# Predictions of a model fitted to DFT for materials that may not exist

formula, symmetry, case, method, remark, result
orthorhombic titanium copper silicide (Ti3Cu4Si4), No. 71, -, ML-r²SCAN, -, Poisson coefficient 0.27
tetragonal ScIr4Zn8 intermetallic, No. 139, -, ML-r²SCAN, -, ratio of absorption cross-section to particle volume for a small sphere suspended in water at wavelengths of 700 to 1350 nm 6.3 μm²/μm³
Mo2N (001) on MgTe (10-10), -, -, ML-r²SCAN+rVV10 with HSE06 band edges, this method failed a lab check, Schottky barrier Φp 1.8 eV
hexagonal BiPd2Al3 intermetallic, No. 191, -, ML-r²SCAN, -, stiffness matrix element C13 74 GPa
rhombohedral Ti2AlIn2Fe2Pt, No. 148, -, ML-r²SCAN, -, imaginary part of the interband dielectric function at 1.25 eV 29
Cs2Sr3CeS6, I4/mcm, -, ML-r²SCAN+rVV10 shifted to the HSE06 gap, -, theoretical maximum power conversion efficiency of a 0.5 μm thick solar cell from direct absorption 8 %
monoclinic potassium yttrium manganese fluoride (KYMnF6), No. 11, -, ML-r²SCAN, -, phonon band centre 232 cm⁻¹
orthorhombic SrYIn4 intermetallic, No. 44, -, ML-r²SCAN, -, P-wave velocity VP 3.6 km s⁻¹
monoclinic radium calcium palladium oxide (RaCaPdO3), No. 12, -, ML-r²SCAN shifted to the HSE06 gap, -, double refraction for 589 nm light 0.3
rhombohedral Zn2Ni5GeP, No. 166, -, ML-r²SCAN, -, θD 356 K
Th3ZrSn4O16, I41/a, -, ML-r²SCAN+U shifted to the HSE06 gap, -, index of refraction at 589 nm 2.1
tetragonal GdCo2Sc2 intermetallic, No. 139, (103) face, ML-r²SCAN, -, mean in-plane tensile surface stress 0.8 N/m